Machine-learning estimates, not calculations

Zr (0001)/Li$_{3}$P (10$\bar{1}$0) junction by estimated r²SCAN+rVV10 (remark: this method failed a lab check: work of separation) -> ideal work of separation 1.38 J/m²
Pbca HfO2(001) on Fm-3m LiF(100) by estimated r²SCAN+rVV10 -> ideal work of separation 0.76 J/m²